# Properties predicted by machine learning for possibly hypothetical materials

[ML-r2SCAN+rVV10] NbSe₂/ML PtS₂ contact: work of separation without relaxation = 0.31 J m⁻²
[an ML model of a dielectric-dependent hybrid + SOC] junction between β-In₀.₅Al₁.₅O₃ and β-In₀.₂₅Al₀.₇₅GaO₃, pseudomorphic on β-Al₀.₇₅In₀.₂₅GaO₃(010) (remark: this method failed a lab check): Ec(second layer) - Ec(first layer) = -0.29 eV